Learned estimates of DFT results for possibly hypothetical materials

We ran ML-r2SCAN+rVV10, quasi-harmonic to first order on AsKO₈V₂ [C2/m, no. 12] and found that its average linear CTE at room temperature (r2SCAN) is 14.5 ×10⁻⁶ K⁻¹.
We ran ML-r2SCAN on indium silicon oxynitride glass (Si/(In+Si) = 0.31, N/(N+O) = 0.38) (remark: a learned potential made the glass) and found that its estimated bandgap energy with band tails included is 2.07 eV.